At the ML-DFT (r2SCAN) level, Al<sub>6</sub>Cu<sub>5</sub>Ta<sub>4</sub>Zn<sub>5</sub> (R-3m) shows a product of resistivity and electron mean free path along the most favourable axis of 20.6 ×10⁻¹⁶ Ω m².
According to ML-DFT (r2SCAN), Ge<sub>7</sub>In<sub>8</sub>Pt<sub>32</sub>Sb<sub>16</sub>Si (Fmmm) has a Re ε<sub>r</sub> at 633 nm wavelength of -5.9.
According to ML-DFT (r2SCAN), Bi<sub>2</sub>CoGe<sub>2</sub>Zr (P4mm) has an elastic modulus c<sub>12</sub> of 54 GPa.
At the ML-r2SCAN+U level, BaSrNi2Sn2O10 (P-1) shows a ΔE to next VB (same spin) of 0.051 eV.
At the ML-r2SCAN with spin–orbit coupling level, Cs<sub>2</sub>O<sub>6</sub>Pd<sub>2</sub>Zn (C2) shows a k-linear conduction-band spin-splitting coefficient of 0.0939 eV Å.
At the ML-hybrid DFT (HSE06) level, As<sub>2</sub>BaCr<sub>3</sub>F<sub>18</sub>Pd<sub>2</sub> (P-31m) shows a reflectance R (hν < E<sub>g</sub>) of 0.0520.
At the ML-DFT (r2SCAN) level, CuHfZr (P4/mmm) shows a hyperbolic window width of 0.000 eV.
According to ML-r2SCAN+rVV10 with HSE06 band edges, the tetragonal Ti<sub>5</sub>Te<sub>4</sub> (100)/orthorhombic barium zinc oxysulfide (010) contact (remark: this method failed a lab check) has a φ<sub>Bp</sub> of 2.69 eV.
According to ML-r2SCAN+rVV10, K<sub>3</sub>NpS<sub>8</sub>Sc<sub>3</sub> (R-3m) has an elastic modulus c<sub>44</sub> of 21.2 GPa.
At the ML-DFT (r2SCAN) level, FeHfLaSm (P4mm) (remark: 4f moments left out) shows a volume dependence of the magnetic moment, ∂ln m/∂ln V of 1.47.
According to ML-r2SCAN+rVV10, the orthorhombic RuGa<sub>2</sub> (001)/tetragonal indium bismuthide (001) interface has a shortest distance across the interface of 2.71 Å.
According to ML-r2SCAN+rVV10, Au<sub>2</sub>CoF<sub>8</sub> (C2/m) has a mass per unit volume of 6.92 g/cm^3.
According to ML-DFT (r2SCAN), a (10-1)-oriented surface of C<sub>3</sub>H<sub>3</sub>O<sub>3</sub>N<sub>3</sub> (C2/c) (from the bulk band edges) has an EA of 2.47 eV.
At the ML-DFT (r2SCAN) level, AgGe<sub>2</sub>S<sub>3</sub> (P-3m1) shows an elastic modulus c<sub>44</sub> of 13.1 GPa.
According to ML-r2SCAN shifted to the HSE06 gap with spin–orbit coupling, BiScTe<sub>3</sub> (P2<sub>1</sub>/m) has a refractive index in the long-wavelength limit of 3.95.
At the ML-r2SCAN+rVV10 level, SrSnSbBr (R-3m) shows a m<sub>n</sub>* parallel to the (001) plane of 0.140 m_0.
At the ML-DFT (r2SCAN) level, Ca<sub>3</sub>Nb<sub>2</sub>O<sub>8</sub> (C2) shows an elastic modulus c<sub>33</sub> of 178 GPa.
At the ML-DFT (r2SCAN) level, Hf<sub>4</sub>PdRh<sub>2</sub>Zn (R-3m) shows an absorptive part of the interband relative permittivity at 1.5 eV of 17.3.
According to ML-DFT (r2SCAN), CGe<sub>3</sub>N<sub>2</sub>Nb<sub>12</sub>Sn<sub>6</sub> (Pbcm) has an average imaginary part of the interband relative permittivity (800–2500 nm) of 38.6.
According to ML-DFT (r2SCAN), LaIr6Mg2 (C2/m) has a reflectance (λ = 633 nm) of 62.0 %.
According to ML-r2SCAN+rVV10, Ba2MgCu2 (R-3m) has an elastic modulus c<sub>11</sub> of 47 GPa.
According to ML-DFT (r2SCAN), ordered Sc<sub>0.5</sub>Al<sub>0.5</sub>N (P2<sub>1</sub>/m) (300 K) has a κ<sub>ph</sub> ∥ c of 30.2 W/(m K).
At the ML-DFT (r2SCAN) level, Sc3Pt4Ni (Pma2) shows an absorptive part of the interband relative permittivity at 0.5 eV of 61.
At the ML-DFT (r2SCAN) level, B<sub>6</sub>H<sub>9</sub>Ir<sub>5</sub>Ru<sub>10</sub> (P4/mbm) shows an absorptive part of the interband relative permittivity at 3 eV of 15.8.